Machine-learning estimates, not calculations

Within ML-r2SCAN+rVV10, Nb3B2(100) on top of AgInSe2(101) (remark: this method failed a lab check: work of separation) is found to have a work of separation of 2.46 J/m². Within ML-r2SCAN+rVV10, CoGe(110) on top of TiN(100) is found to have a work of separation of 2.43 J/m². VNi3(101) on top of Sn(101) was studied in ML-r2SCAN+rVV10, where its work of separation equals 3.59 J/m². Within ML-r2SCAN+rVV10, Y2GeO5(20-1) on top of YVO4(100) is found to have a work of separation of 1.07 J/m². Within ML-r2SCAN+rVV10, Fm-3m DyH2(111) on Cmcm ScSi(010) is found to have a work of separation of 1.49 J/m². Within ML-r2SCAN+rVV10, CoAl(110) on LaAlO3(10−14) (rhombohedral perovskite structure) (remark: this method failed a lab check: a work of adhesion's change between two substrates) is found to have a work of separation of 1.36 J/m². Si(110) on top of FeAs2(010) was studied in ML-r2SCAN+rVV10, where its work of separation equals 2.48 J/m². Within ML-r2SCAN+rVV10, NiSi2(110) on top of CuGaS2(101) (remark: this method failed a lab check: work of separation) is found to have a work of separation of 1.08 J/m². Ca3BiN(110) on top of Ba2BiSbO6(11-20) was studied in ML-r2SCAN+rVV10, where its work of separation equals 0.82 J/m². Within ML-r2SCAN+rVV10, Fe(111) on top of Nb(110) is found to have a work of separation of 4.62 J/m². Within ML-r2SCAN+rVV10, Immm Nb3B4(001) on I-42d CuInSe2(110) (remark: this method failed a lab check: work of separation) is found to have a work of separation of 2.41 J/m². β-W(111) on top of KYS2(0001) was studied in ML-r2SCAN+rVV10 (remark: this method failed a lab check: work of separation), where its work of separation equals 0.38 J/m².